Calculated results with some random noise added

monoclinic HfO2, complex of N occupying one O site and substitutional Sn on the Hf site at nearest-neighbour separation by approximate HSE06 -> +2/+1 thermodynamic level (from VBM) 1.67 eV
rock-salt MgO, F on O's site next to a vacancy of O by approximate HSE06 -> energy gain upon F_O(+1) + v_O(+1) → F_O–v_O(+2) -0.49 eV
wurtzite AlN, complex of gallium at an aluminum site and titanium substituting for aluminum by approximate HSE06 -> reaction energy gain for Ga_Al(0) + Ti_Al(+1) → Ga_Al–Ti_Al(+1) 0.2 eV
fluorite CaF2, O on interstitial sites in charge state -2 by approximate HSE06 (remark: In r2SCAN a form with the displaced host atom further from the guest, or the host further rearranged, lies up to 0.1 eV below the lowest compact form) -> migration energy (in all three dimensions) 1.4 eV
theta-Al2O3, nitrogen at an oxygen site next to silicon on the aluminum site by approximate HSE06 -> binding energy (positive if they attract) (N_O(+1) + Si_Al(+1) → N_O–Si_Al(+2)) -0.8 eV
Co (space group P63/mmc), Re hopping via vacancies, hcp, on Co's site, paired with a vacancy of Co by approximate r2SCAN -> migration energy (in all three dimensions) 0.79 eV
zinc-blende GaAs (space group F-43m), In substituting for Ga paired with In substituting for Ga by approximate HSE06 -> binding energy for E_F pinned at the valence band's top -0.26 eV
ZnSe (space group F-43m), mobile interstitial W in charge state +1, zinc-blende, unpaired electrons: 1 by approximate r2SCAN (remark: The search reached its limit of time before it had tried every likely hop, so a lower path is likelier than usual; If the spin changes on the way, to 3 unpaired electrons, the barrier in r2SCAN could be as low as 0.72 eV) -> kinetic barrier to long-range diffusion (in all three dimensions) 0.94 eV
bixbyite In2O3, interstitially diffusing F in charge state -1 by approximate HSE06 -> hopping barrier for long-range diffusion (in all three dimensions) 2.06 eV
zircon, ZrSiO4, single P atom replacing Si in the first coordination shell of N occupying one O site by approximate HSE06 (remark: N_O–P_Si(+5) may not be converged; the host may rearrange around N_O–P_Si(+3); the host may rearrange around N_O–P_Si(+5)) -> +5/+3 level below the conduction band minimum 6.34 eV
Si (space group Fd-3m), Ge substituting Si and migrating via a Si vacancy carrying total charge 0, diamond-cubic by approximate r2SCAN -> kinetic barrier to long-range diffusion (in all three dimensions) 0.18 eV
low quartz (SiO2), single Hf atom replacing Si as a nearest neighbour of an extra Cu atom between lattice sites by approximate HSE06 (remark: the host may rearrange around Hf_Si–Cu_i(-1); the host may rearrange around Cu_i(-1)) -> binding energy associated with Hf_Si(0) + Cu_i(-1) → Hf_Si–Cu_i(-1) 1.16 eV
cuprite Cu2O, Mg on the Cu site next to a Cu vacancy by approximate HSE06 (remark: the host may rearrange around v_Cu(0)) -> binding energy (positive if they attract) (between neutral defects) 3.36 eV
germanium, complex of an In atom occupying a Ge site and P substituting for Ge by approximate HSE06 -> binding energy evaluated at the valence band's top 0.28 eV
SiC (space group P63mc), interstitial aluminum diffusion, 4H, charge +1 by approximate r2SCAN -> activation energy for migration (within the (0 0 1) plane) 1.37 eV
α-quartz GeO2, substitutional F on the O sublattice paired with substitutional Hf on the Ge sublattice by approximate HSE06 -> neutral-state association energy -0.03 eV
hexagonal GaN, Ge at a site normally held by Ga and Mn substituting for Ga on neighbouring sites by approximate HSE06 -> transition level above valence band (+1/0) 0.45 eV
rhombohedral perovskite LaAlO3, nearest-neighbor pair of a nitrogen atom occupying an oxygen site and a Ca_La substitution by approximate HSE06 -> fixed-charge binding energy (q = -1) 0.23 eV
litharge-type SnO, Y substituting for Sn beside Y on the Sn site by approximate HSE06 -> binding energy (Fermi level at the conduction band's bottom) 0.35 eV
InGaZnO4 (space group P2/m), Sn_Ga-H_i pair, an ordered alloy by approximate HSE06 -> +2/0 transition level relative to the CBM (downward) 0.38 eV
hafnon, HfSiO4, P_Si-Y_Hf complex by approximate HSE06 -> energy of the +1/0 transition below the conduction band bottom 7.66 eV
HfZrO4 (space group Pc), K interstitial [+1], ordered ferroelectric by approximate r2SCAN -> long-range migration barrier (along [0 0 1]) 1.34 eV
ZnTe, vacancy-assisted As on Te sites (with V_Te) with charge +1, zinc-blende by approximate r2SCAN -> migration barrier (in all three dimensions) 2.21 eV
wurtzite BeO, complex of the F_O substitutional defect and substitutional B on the Be site at nearest-neighbour separation by approximate HSE06 (remark: B_Be–F_O can rearrange into a lower defect) -> fixed-charge binding energy for B_Be(+1) + F_O(+1) → B_Be–F_O(+2) -1.12 eV